Output of a DFT surrogate for materials that may not exist (not first-principles results):

compound	symmetry	case	theory	median MFP of heat-carrying phonons [nm]
Ca₂O₆PrSb	R3̄	absolute temperature 300 K	ML-r2SCAN	11.0